Neural-network predictions for materials that may not exist (not simulated directly)

## Al₀.₇₅Ga₀.₂₅As₀.₁₈₇₅P₀.₈₁₂₅/ZnS₀.₅Se₀.₅ (substrate: In₀.₂₅Al₀.₇₅As(001))
ML-HSE06 + SOC results
remark: this method failed a lab check
valence band step from ZnS₀.₅Se₀.₅ to Al₀.₇₅Ga₀.₂₅As₀.₁₈₇₅P₀.₈₁₂₅: 0.46 eV